Machine-learning estimates, not calculations

Q: What does ML-r2SCAN+rVV10 give for a Hf$_2$Si (001)/RuO$_2$ (110) stack?
A: The ideal work of separation is 5.67 J m⁻².

Task: estimate the ML-r2SCAN+rVV10 result for an YZn (111)/Ti$_3$AlC (111) stack.
Answer: ideal work of separation 3.06 J m⁻²

Q: What does ML-r2SCAN+rVV10 give for a La$_{10}$Si$_8$O$_3$ (10$\bar{1}$0)/PtSi (011) stack?
A: The ideal work of separation is 2.43 J m⁻².

Q: What does ML-r2SCAN+rVV10 give for a DyH$_2$ (111)/Pd$_2$Si (0001) stack?
A: The ideal work of separation is 2.75 J m⁻².